Surrogate-model predictions for known or invented materials (not simulated directly).

According to ML-r2SCAN+rVV10 with HSE06 band edges, a film of α2-Ti₃Al (0001) on fluorite-type RaF₂ (111) (remark: this method failed a lab check) has an electron barrier of 1.4 eV.
At the ML-r2SCAN+rVV10 with HSE06 band edges level, TiAl (101)/LiYF₄ (101) shows an electron barrier of 3.3 eV.
According to ML-r2SCAN+rVV10 with HSE06 band edges, orthorhombic BaB₂Se₆ (001)/tetragonal CuGaS₂ (110) has a valence offset (film less substrate) of -0.5 eV.
At the ML-r2SCAN meta-GGA level, the monoclinic S2 Y1(100) surface (space group #14) shows a surface energy of 0.6 J/m2.
At the ML-r2SCAN+rVV10 level, La2SeS2 (space group Immm) shows a predicted band gap of 2.4 eV.
According to ML-r2SCAN meta-GGA, Li8GeO6 (space group Pna21) has an energy of formation of -2.1 eV/atom.
At the ML-r2SCAN meta-GGA level, the tetragonal Ga2 Mg1 N4 Sn1(001) surface (space group #121) (from the bulk band edges) shows an ionization energy of 5.1 eV.
According to ML-r2SCAN+rVV10, tetragonal Cs1 H1 Rb2 Te1 (space group #123) has a hole mass of 1.2 m_e.
According to ML-r2SCAN with HSE06 band edges, Mg at the In position in tetragonal Al1 In1 Pt2 Ti2 (space group #122) (remark: further charges may be stable) has a transition level above valence band (0/-1) of 0.0 eV.
At the ML-r2SCAN+rVV10 level, monolayer InSe on a NiSi₂ (110) electrode shows a unrelaxed work of separation of 0.3 J/m².
At the ML-HSE06 + SOC level, the Zn₀.₁₂₅Cd₀.₈₁₂₅Mg₀.₀₆₂₅Te–AlSb₀.₈₇₅As₀.₁₂₅ heterointerface, pseudomorphic on CdTe(001) (remark: this method failed a lab check) shows an electron barrier from the first layer into the second of 0.2 eV.
At the ML-r2SCAN+U level, monoclinic Cs6 Fe2 O5 (space group #12) shows a hole mass of 17 m_e.